formula	space group	system	theory	remark	result
Pbcn W2C(010) on Cmc21 Y3GaO6(110)	-	-	ML-r2SCAN+rVV10	this method failed a lab check	work of separation 2.2 J/m²
Ba₂CoB₆O₁₂(011̄5)	#148	from the bulk band edges	ML-hybrid DFT (HSE06)	-	ionization potential 6.3 eV
Mg₃MnTe₄	#31	-	ML-r2SCAN+rVV10	without LO-TO splitting	highest zone-center phonon 271 cm-1
Y₄IrCu₃	#25	-	ML-DFT (r2SCAN)	-	plasma frequency 3.4 eV